Estimates only: a machine-learned model predicted what each named method would give, and no value below is a calculation or measurement. Some random noise has been added.

Going by ML-HSE06, the neutral-pair binding energy (positive when the pair is more stable than its separate neutral parts) for a defect pair in InGaAs2 (P-4m2) with a single Cl atom replacing As next to an extra Pt atom between lattice sites should be about 1.08 eV.
The ML-r2SCAN functional places the segregation energy (dopant energy at the best interface site minus that inside the semiconductor) for In occupying one Si site at the interface between NbS and Si(001) (remark: an idealized interface) at -2.0 eV.
Turning to the Fe interstitial at the junction of TaB2 and Si(001) (remark: an idealized interface), the ML-r2SCAN dopant segregation energy amounts to about -2.45 eV.
What does ML-r2SCAN give for the bulk-to-interface segregation energy of the amorphous TiO2/Ge(001) interface with B at an interstitial site (remark: an idealized interface; a learned potential made the glass)? -4.91 eV.
In the ML-r2SCAN description of a single Pd interstitial where amorphous Sc0.9Hf0.1O1.55 meets Si(001) (remark: an idealized interface; a learned potential made the glass), the best-site segregation energy is -0.59 eV.
Checked the ML-HSE06 pairwise binding energy for a pair of adjacent defects in GaSb (F-43m) comprising interstitial Ru and Te occupying one Sb site (remark: all defects neutral) and got 0.06 eV.
With exchange and correlation described by ML-HSE06, the binding energy for a single Ti atom replacing Sc and interstitial W in adjacent positions in the Sc2O3 lattice (remark: all defects neutral) is about 1.1 eV.
